- polar orthorhombic ZrO2, substitutional tellurium impurity at the zirconium site: an ML model of the study of a defect (r2SCAN, against HSE06's band edges) (remark: further charges may be stable) mid-gap defect formation energy in the most favourable chemical-potential limit 1.96 eV
- BaHo2Si4H4PtO11 (space group R3m, rhombohedral): ML-r²SCAN formation energy -2.55 eV per atom
- SnV2O6 (space group C2/m, monoclinic): ML-r2SCAN+U and HSE06 high-frequency relative permittivity 5.60
- Sc2IrSi (space group Amm2, orthorhombic), (111) surface: ML-r²SCAN E_surf 1.38 J m-2
- BaHfS3 (space group Pnma, orthorhombic), neutral vacant hafnium site, Hf-rich: ML-r²SCAN formation energy 7.89 eV
- Ti (space group P63/mmc, hexagonal), dilute limit of Zr doping: ML-r²SCAN enthalpy of solution from the pure element 0.32 eV
- La2VS4 (space group Cm), (010) surface: ML-RPBE ΔE_H (RPBE) -0.09 eV
- LiMn32Mg6MoSe40 (space group P-4, tetragonal): ML-HSE predicted band gap Eg 1.49 eV
- LaGa10Ir2Rh3 (space group P4mm): ML-r²SCAN plasma energy ħω_p 3.58 eV
- Pd/BP(001) metal-semiconductor junction: ML-r²SCAN interfacial energy per unit area (γ_int) -0.28 J m-2
- Ni3Si(100) (Pm-3m) deposited on BaO2(001) (I4/mmm): ML-r2SCAN+rVV10 with HSE06 band edges (remark: this method failed a lab check) Schottky barrier height for electrons 2.64 eV
- Hf3N4 (space group P1, triclinic), iron interstitial defect: an ML model of the study of a defect (r2SCAN, against HSE06's band edges) (remark: further charges may be stable) mid-gap defect formation energy in the most favourable chemical-potential limit 2.57 eV